Q: What does ML-r²SCAN give for trigonal CsIn4Ag3Hg8S16 in P-3m1?
A: The strongest IR peak position is 221 cm⁻¹.

Task: estimate the ML-r²SCAN result for orthorhombic CaCuMg2Se4 in Cmcm.
Answer: unscreened intraband plasma energy 1.9 eV

Q: What does ML-r²SCAN give for SrSi2As2 in C2/m?
A: The R(450 nm) is 43 %.

Q: What does ML-r²SCAN give for tetragonal Li4RhH5 in I4/mmm?
A: The absorption cross section per unit volume of a small sphere in water from 400 to 700 nm is 29 μm²/μm³.

Q: What does ML-r²SCAN give for tetragonal Y2Cd2Sb in P4/mbm?
A: The volume per atom is 26 Å³/atom.

Q: What does ML-r²SCAN give for a V_Zn^× center in rhombohedral ZnHfO3 in R-3 (Zn-rich)?
A: The Δμ_tot is 1.5 Bohr magnetons.

Q: What does ML-r²SCAN+U and HSE06 give for monoclinic NaCrF4 in P21/c?
A: The highest polar longitudinal optical phonon frequency is 693 cm⁻¹.

Task: estimate the ML-r²SCAN result for orthorhombic Zn3MoPd4 in Pmmm.
Answer: spectral width of the hyperbolic regime 0.00 eV